# ML estimates for materials that may not exist

Calculations on V_As in SiAsSe (Pnna, no. 52) with ML-DD-RSH-CAM (remark: further charges may be stable) yield a (0/−) acceptor level above the valence band of 1.32 eV.
Calculations on ZnGeSe2 (I-42d, no. 122) with an ML model of an optimally tuned hybrid with spin-orbit coupling yield an estimated E_g of 1.51 eV.
With ML-r2SCAN+rVV10 with HSE06 band edges, we obtain for F-43m TiPtGe(110) on Pna21 BiInO3(010) a valence band offset (TiPtGe relative to BiInO3) of 2.02 eV.
With ML-r²SCAN, we obtain for the (11-1) Na2CaOsO6 surface (P21/c, no. 14) an ionization potential of 5.03 eV.